Neural-network predictions for known or invented materials (not first-principles results).

Q: What does ML-r2SCAN shifted to the HSE06 gap with spin–orbit coupling give for BaAtBr (space group P3m1, trigonal)?
A: The ideal PCE at 0.5 μm absorber thickness (direct transitions only) is 1 %.

Q: What does ML-r2SCAN+rVV10 give for Na₂Si₇As₆ (space group C2/m, monoclinic)?
A: The mean atomic volume is 23 Å3/atom.

Task: estimate the ML-DFT (r2SCAN) result for Bi₂SeO₆ (space group Cmce, orthorhombic).
Answer: energy separation ΔE to the next valence band 0.02 eV

Task: estimate the ML-r2SCAN+rVV10 result for a Si₂CN₄(100) [Aea2]/BST50(100) [I4mm] [perovskite (110)] junction.
Answer: minimum atom–atom distance between film and substrate 1.6 Å